Note: every value here is a machine-learned estimate of the named method's result; none was calculated or measured. Some random noise has been added.

The ML-predicted r2SCAN+rVV10 number for the relaxed work of separation (impurity left on the energetically preferred surface) of TiAl(101)/Ti-terminated Ti₂SnC(0001) with 5.8 Cr atoms per square nanometre between film and substrate (remark: this method has passed no lab check, and failed one on pairs that react) is 3.35 J/m².
The ML-predicted r2SCAN meta-GGA segregation energy (negative when the best interface site is more stable than a site inside the semiconductor) for Hf at an interstitial site at the interface that SiGe(110) forms with RhSi (FeSi type) (remark: an idealized interface) is about -3.4 eV.
ML-predicted r2SCAN+rVV10 predicts the relaxed separation work for Cu(111) deposited over 1.2e15 atoms/cm² of Cl on SnO₂(101) (remark: this method failed a lab check: a work of adhesion's change between two substrates) to be 0.7 J/m².
As for B on Al's site next to interstitial Al in α-Al2O3 (R-3c), the binding energy E_b (neutral defects, positive means attraction) with ML-predicted HSE06 hybrid DFT comes out at about 2.79 eV.
Note that the ML-predicted HSE06 hybrid DFT binding energy (neutral pair from neutral constituents, > 0 is attractive) for the Na-Cr pair (Na_Ge–Cr_i) in zinc-blende Si0.5Ge0.5 (chemically ordered alloy) is about 2.4 eV.
Property: interstitial-to-cluster binding energy; system: the Mo interstitial held at the vacancy-dopant cluster Bi2V in α-germanium (remark: all defects neutral); ML-predicted HSE06 hybrid DFT value: 1.5 eV.
In the case of interstitial Cl next to interstitial Ta in diamond-cubic Ge (Fd-3m), the complex binding energy (neutral defects, > 0 is attractive) from ML-predicted HSE06 hybrid DFT is 0.1 eV.
With ML-predicted HSE06 hybrid DFT, the pair binding energy for neutral pair from neutral constituents (energy cost of separating the pair) for the complex formed by substitutional Cl and Sc at an interstitial site (Cl_{Si}–Sc_{i}) in Si-I is about 2.21 eV.
Method: ML-predicted r2SCAN+rVV10; property: work of separation (relaxed, with the impurity staying on whichever surface gives the lower energy); structure: the CuAu(101)-on-SnO₂(101) interface carrying C at 0.45 monolayer coverage (remark: this method failed a lab check: a work of adhesion's change between two substrates); value: about 0.66 J/m².
As for a sulfur–bismuth defect pair (S(O)–Bi(Si)) in hafnon (HfSiO4), the binding energy Eb (neutral defects, positive = bound) with ML-predicted HSE06 hybrid DFT comes out at 0.7 eV.
For a complex of Sc at the Mg position and Ga at the Mg position in cubic MgO (#225), ML-predicted HSE06 hybrid DFT gives the binding energy (positive if they attract) (between neutral defects) as 0.7 eV.
The ML-predicted r2SCAN meta-GGA prediction for the relaxed work of adhesion of the Sb(0001)/Mo-terminated Mo₃Si(001) junction incorporating 11.6 atoms of Si per square nanometre (remark: not checked against measurements) is about 0.10 J/m².
